Estimated by a model fitted to DFT

{"formula": "tetragonal PdHg(101)/orthorhombic HfSi2(021) stack", "xc": "surrogate r²SCAN+rVV10", "work of separation [J/m²]": 2.32}
{"formula": "cubic ScB12(100)/hexagonal Ta2GaC(0001) stack", "xc": "surrogate r²SCAN+rVV10", "work of separation [J/m²]": 4.92}
{"formula": "zircon-type NbBO4(100)/cubic ScNiBi(110) stack", "xc": "surrogate r²SCAN+rVV10", "work of separation [J/m²]": 1.29}
{"formula": "rhombohedral TlSbTe2(01-12)/wurtzite-stannite Cu2MgSiSe4(010) stack", "xc": "surrogate r²SCAN+rVV10", "work of separation [J/m²]": 0.28}
{"formula": "P4/mmm Sr2Nb5O9(001) on Fm-3m Al(111)", "xc": "surrogate r²SCAN+rVV10", "work of separation [J/m²]": 1.12}
{"formula": "P4/mbm Nb3Si2(100) on P-421c Pd4Se(001)", "xc": "surrogate r²SCAN+rVV10", "work of separation [J/m²]": 4.76}
{"formula": "cubic LuMg(110)/hexagonal Cd(0001) stack", "xc": "surrogate r²SCAN+rVV10", "work of separation [J/m²]": 1.86}
{"formula": "tetragonal TiSb2(101)/tetragonal AgGaSe2(101) stack", "xc": "surrogate r²SCAN+rVV10", "remark": "this method failed a lab check: work of separation", "work of separation [J/m²]": 0.97}
{"formula": "I41/a CaZnF4(101) on Pnma YCuS2(100)", "xc": "surrogate r²SCAN+rVV10", "work of separation [J/m²]": 1.18}
{"formula": "I4/mmm Y2BiO2(001) on I-43d Y2C3(100)", "xc": "surrogate r²SCAN+rVV10", "work of separation [J/m²]": 1.96}
{"formula": "cubic TiIr3(100)/monoclinic Sr2Ru3O10(10-1) stack", "xc": "surrogate r²SCAN+rVV10", "work of separation [J/m²]": 4.92}
{"formula": "La(001) deposited on ZrSiO4(101) (zircon type)", "xc": "surrogate r²SCAN+rVV10", "remark": "this method failed a lab check: a work of adhesion's change between two substrates", "work of separation [J/m²]": 1.88}